Values estimated by a neural network for known or invented materials

Within ML-r2SCAN+rVV10, the (100) ReRb2O3Cl3 surface [Pnma] is found to have an azimuthally averaged tensile surface stress of 0.06 N/m.
Within ML-r²SCAN, the (010) surface of Ca3Ga2N4 [P21/c] is found to have an azimuthally averaged tensile surface stress of 0.49 N/m.
the (110) hexagonal tungsten bronze-type AlF3 surface was studied in ML-r²SCAN, where its azimuthally averaged tensile surface stress equals -0.02 N/m.
the (0001) Ge2O3 surface [R-3] was studied in ML-r2SCAN+rVV10, where its azimuthally averaged tensile surface stress equals 0.00 N/m.
The (112) surface of NiPt3 [I4/mmm] was studied in ML-r²SCAN, where its azimuthally averaged tensile surface stress equals 3.79 N/m.
Within ML-r²SCAN, the (210) surface of LaO2 [Pna21] is found to have an azimuthally averaged tensile surface stress of 0.90 N/m.
Within ML-r²SCAN, the (110) Y4OAg3 surface [Pm-3m] is found to have an azimuthally averaged tensile surface stress of 0.95 N/m.
The (001) surface plane of zirconium zinc germanide Zr2ZnGe3 [Pnma] was studied in ML-r²SCAN, where its azimuthally averaged tensile surface stress equals 1.30 N/m.
The (100) surface plane of magnesium chloride MgCl2 [P42/mnm] was studied in ML-r²SCAN, where its azimuthally averaged tensile surface stress equals 0.39 N/m.
Within ML-r²SCAN, the (001) Sb6O11 surface [P-1] is found to have an azimuthally averaged tensile surface stress of -0.16 N/m.
The (010) surface of HoVB4 [Pbam] was studied in ML-r²SCAN, where its azimuthally averaged tensile surface stress equals 0.00 N/m.
Within ML-r²SCAN, the (111) surface plane of Y-In compound Y3In [Pm-3m] is found to have an azimuthally averaged tensile surface stress of 0.86 N/m.
The (100) surface plane of silver vanadium telluride Ag3VTe4 [Pmn21] was studied in ML-r²SCAN, where its azimuthally averaged tensile surface stress equals 0.19 N/m.
Within ML-r2SCAN+U, the (001) CrCsAs2O7 surface [P21/c] is found to have an azimuthally averaged tensile surface stress of 0.52 N/m.
the (101) Mn4CaSr3Sb8S20 surface [I4/mcm] was studied in ML-r²SCAN, where its azimuthally averaged tensile surface stress equals 0.24 N/m.
Within ML-r²SCAN, the (111) surface of Fe2Ni3Rh [Cmmm] is found to have an azimuthally averaged tensile surface stress of 2.04 N/m.
The (001) surface of DyPtAl [Pnma] was studied in ML-r²SCAN, where its azimuthally averaged tensile surface stress equals 1.94 N/m.
The (100) surface plane of Mg-Ag-Ga compound Mg3Ag6Ga2 [C2/m] was studied in ML-r²SCAN, where its azimuthally averaged tensile surface stress equals 1.05 N/m.
Within ML-r2SCAN+rVV10, the (001) C8H16N2NiS2 surface [C2/c] is found to have an azimuthally averaged tensile surface stress of 0.14 N/m.
Within ML-r²SCAN, the (110) surface plane of Ca-Mo-Mg-Ga compound Ca2MoMgGa [Imm2] is found to have an azimuthally averaged tensile surface stress of 0.76 N/m.
Within ML-r²SCAN, the (010) surface plane of Ba-Ni-Ga compound BaNi2Ga2 [P21/c] is found to have an azimuthally averaged tensile surface stress of 0.53 N/m.
The (001) surface plane of calcium oxide Ca4O [Cmce] was studied in ML-r²SCAN, where its azimuthally averaged tensile surface stress equals 0.09 N/m.
The (010) surface plane of rubidium thorium sulfide Rb2Th2S5 [Cmce] was studied in ML-r2SCAN+rVV10, where its azimuthally averaged tensile surface stress equals 0.40 N/m.
Within ML-r²SCAN, the (100) BAl2 surface [Fd-3m] is found to have an azimuthally averaged tensile surface stress of 1.45 N/m.
The (100) surface plane of gallium phosphide GaP [F-43m] was studied in ML-r²SCAN, where its azimuthally averaged tensile surface stress equals -0.22 N/m.
Within ML-r²SCAN, the (11-20) Zn3Na3K7P2O14 surface [R3c] is found to have an azimuthally averaged tensile surface stress of 0.10 N/m.
Within ML-r²SCAN, the (20-1) surface of Ti6Er2O [C2/m] is found to have an azimuthally averaged tensile surface stress of 1.08 N/m.
Within ML-r²SCAN, the (112) surface plane of lanthanum rhodium platinum germanide La2Rh4PtGe3 [P-4m2] is found to have an azimuthally averaged tensile surface stress of 1.70 N/m.
the (130) U2O2Cl5 surface [Cmmm] was studied in ML-r²SCAN, where its azimuthally averaged tensile surface stress equals 0.23 N/m.
Within ML-r2SCAN+U, the (011) surface plane of scandium nickel oxide Sc2Ni2O5 [C2/c] is found to have an azimuthally averaged tensile surface stress of 0.76 N/m.
Within ML-r²SCAN, the (0001) surface of Nb5Sn3 [P63/mcm] is found to have an azimuthally averaged tensile surface stress of 1.88 N/m.
Within ML-r2SCAN+rVV10, the (101) Zr5H6S4 surface [I4/mmm] is found to have an azimuthally averaged tensile surface stress of 1.47 N/m.